Predictions of a model fitted to DFT for materials that may not exist (not first-principles results).

Compound & Symmetry & Functional & Negative ratio of transverse to axial strain \\
\hline
ZrIr4Zn2Ge & P4/mmm & ML-r2SCAN meta-GGA & 0.350 \\
La2ScSnO & P4/mmm & ML-r2SCAN meta-GGA & 0.300 \\
AlSn2 & P63/mmc & ML-r2SCAN meta-GGA & 0.389 \\
CaHf2WO8 & Cmmm & ML-r2SCAN meta-GGA & 0.297 \\
La3Fe8Ag & R3m & ML-r2SCAN meta-GGA & 0.353 \\
K2Ca3InPt3 & I-42m & ML-r2SCAN meta-GGA & 0.322 \\
Nd7GdCuBi16Pd7 & P4/nmm & ML-r2SCAN meta-GGA & 0.329 \\
Ge2ON2 & Pnma & ML-r2SCAN meta-GGA & 0.207 \\
HfCuSi & Pnma & ML-r2SCAN meta-GGA & 0.257 \\
Pd3IrZn4 & Pmmm & ML-r2SCAN meta-GGA & 0.339 \\
Hf2PN & R-3m & ML-r2SCAN meta-GGA & 0.241 \\
Sc5IrCu4 & P4/mmm & ML-r2SCAN meta-GGA & 0.311 \\
Ga5AgSe4S4 & P21/m & ML-r2SCAN+rVV10 & 0.284 \\
LiAsCa2O4 & P4/nmm & ML-r2SCAN meta-GGA & 0.251 \\
OsBr2Cl6 & P21/c & ML-r2SCAN+rVV10 & 0.283 \\
FeCu6Pd3Pt8 & P6mm & ML-r2SCAN meta-GGA & 0.354 \\